Estimates, from a fitted model

Columns: ML-estimated thermal conductivity λ [W/(m K)]; ML-estimated formation enthalpy [eV/atom]
triclinic TlSbO₂ (#2), 2.0 -1.2
orthorhombic RhCd₂ (#58), 45 -0.21
AgRbBr2, 0.51 -1.3
GeC, 536 0.12
Er2Yb2Lu2Zr6Se21, 0.8 -1.7
Zn₂Si, 9 -0.06
RbNbSe2O9, 1.7 -1.6
Ca₁₁Ge₅O₉, 3.4 -2.3
BeAl₁.₉₉Cr₀.₀₁O₄, 31 -3.4
BeGeP₂, 56 -0.36
SrMoS₄, 2.1 -1.1
cubic GeS₃ (#204), 3.2 -0.34
Mo₀.₂₅Ta₀.₇₅Se₂, 3.7 -0.8
CrBiSe₂O, 1.2 -0.9
SrLi₂Pd, 47 -0.32
LiY₀.₂Lu₀.₈F₄, 3.8 -4.0
Re0.36Rh0.64, 59 -0.15
K₂Hg₃Se₄, 0.43 -0.67
monoclinic BaEr₂Si₃S₁₀ (#11), 0.9 -1.5
Li₂Zn₃S₄, 3.7 -1.2
KBaP, 1.2 -0.9
RbGa₃Se₂O₆I₆, 0.9 -1.2
CaIr₂B₄, 13 -0.52
Sn₀.₃₈Pb₀.₆₂S, 0.57 -0.52